Surrogate-model predictions

- TiGe2(010) on a Mo2N(001) substrate: ML-estimated r2SCAN+rVV10 work of separation 3.06 J/m²
- Cu3AsS4(010) on a GaSb(110) substrate: ML-estimated r2SCAN+rVV10 work of separation 0.75 J/m²